Surrogate-model predictions

{"compound": "P21/m TaSe3(001) on P42/mnm RuIn3(101)", "method": "ML-predicted r2SCAN+rVV10", "remark": "this method failed a lab check: work of separation", "separation work [J/m^2]": 1.14}
{"compound": "P4/mmm TiAl(110) on Pm-3m Pd3Sn(100)", "method": "ML-predicted r2SCAN+rVV10", "separation work [J/m^2]": 4.95}
{"compound": "tantalum nitride (10-11) [P-6m2]/copper germanium telluride (010) [Imm2] interface", "method": "ML-predicted r2SCAN+rVV10", "separation work [J/m^2]": 2.4}
{"compound": "P63/mmc Re(0001) on P63/mmc La(0001)", "method": "ML-predicted r2SCAN+rVV10", "separation work [J/m^2]": 3.3}
{"compound": "ditungsten carbide (101) [Pbcn]/thulium(0001) [P63/mmc] interface", "method": "ML-predicted r2SCAN+rVV10", "separation work [J/m^2]": 4.27}
{"compound": "IrGe(001) [Pnma]/AuSn(0001) [P63/mmc] interface", "method": "ML-predicted r2SCAN+rVV10", "separation work [J/m^2]": 2.18}
{"compound": "dizirconium silicide (001) [I4/mcm]/B13C2(0001) [R-3m] interface", "method": "ML-predicted r2SCAN+rVV10", "separation work [J/m^2]": 4.27}
{"compound": "vanadium monoboride (010) [Cmcm]/copper dialuminide (211) [I4/mcm] interface", "method": "ML-predicted r2SCAN+rVV10", "separation work [J/m^2]": 4.09}
{"compound": "YCu5(10-10) [P6/mmm]/copper(111) [Fm-3m] interface", "method": "ML-predicted r2SCAN+rVV10", "separation work [J/m^2]": 2.82}
{"compound": "silver(111)–TiSi-terminated pentatitanium trisilicide (0001) (Mn5Si3 structure) interface", "method": "ML-predicted r2SCAN+rVV10", "remark": "this method has passed no lab check, and failed one on pairs that react", "ideal work of separation (W_sep) [J/m^2]": 2.29}
{"compound": "NbPd3(001) [I4/mmm]/titanium hydride (101) [I4/mmm] interface", "method": "ML-predicted r2SCAN+rVV10", "separation work [J/m^2]": 3.19}
{"compound": "dicobalt boride (101) [I4/mcm]/ruthenium(0001) [P63/mmc] interface", "method": "ML-predicted r2SCAN+rVV10", "separation work [J/m^2]": 4.9}
{"compound": "tungsten disilicide (101) [I4/mmm]/Ta2Ni(101) [I4/mcm] interface", "method": "ML-predicted r2SCAN+rVV10", "separation work [J/m^2]": 4.61}
{"compound": "vanadium nitride (100) [Fm-3m]/YCu5(10-10) [P6/mmm] interface", "method": "ML-predicted r2SCAN+rVV10", "separation work [J/m^2]": 2.03}
{"compound": "germanium(100) [Fd-3m]/thorium dioxide (111) [Fm-3m] interface", "method": "ML-predicted r2SCAN+rVV10", "separation work [J/m^2]": 0.73}
{"compound": "Pt3Sn(111)–BaO-terminated barium stannate (001) (cubic perovskite structure) interface", "method": "ML-predicted r2SCAN+rVV10", "remark": "this method failed a lab check: a work of adhesion's change between two substrates", "ideal work of separation (W_sep) [J/m^2]": 0.76}
{"compound": "rubidium hydride (110) [Fm-3m]/hafnium triselenide (10-1) [P21/m] interface", "method": "ML-predicted r2SCAN+rVV10", "separation work [J/m^2]": 0.67}
{"compound": "magnesium germanide (110) [Fm-3m]/lanthanum zirconate (110) [Fd-3m] interface", "method": "ML-predicted r2SCAN+rVV10", "separation work [J/m^2]": 0.8}
{"compound": "PdCoO2(01-12) [R-3m]/HgCdTe2(100) [P-4m2] [zincblende (110)] interface", "method": "ML-predicted r2SCAN+rVV10", "remark": "this method failed a lab check: work of separation", "separation work [J/m^2]": 0.7}
{"compound": "R-3c Zr3O(0001) on Pm-3m Pd3Sn(100)", "method": "ML-predicted r2SCAN+rVV10", "separation work [J/m^2]": 4.86}
{"compound": "Cu3Au(111)–Mg-terminated potassium magnesium fluoride (001) (cubic perovskite structure) interface", "method": "ML-predicted r2SCAN+rVV10", "remark": "this method failed a lab check: a work of adhesion's change between two substrates", "ideal work of separation (W_sep) [J/m^2]": 0.51}
{"compound": "Zr3Te(110) [I-4]/dihafnium sulfide (0001) [P63/mmc] interface", "method": "ML-predicted r2SCAN+rVV10", "separation work [J/m^2]": 3.93}
{"compound": "ruthenium(0001)–lithium phosphate (010) (lithiophosphate structure) interface", "method": "ML-predicted r2SCAN+rVV10", "remark": "this method failed a lab check: a work of adhesion's change between two substrates", "ideal work of separation (W_sep) [J/m^2]": 0.84}
{"compound": "lithium nitride (10-10) [P6/mmm]/Cd2GeAs4(001) [Pnma] interface", "method": "ML-predicted r2SCAN+rVV10", "separation work [J/m^2]": 0.56}